# Machine-learning estimates

With ML-r2SCAN, we obtain for LaRh2GaP (#129) a plasma frequency ωp of 3.77 eV. Calculations on SrAl2GeO6 (#14) with ML-r²SCAN+U yield an estimated band gap of 4.44 eV.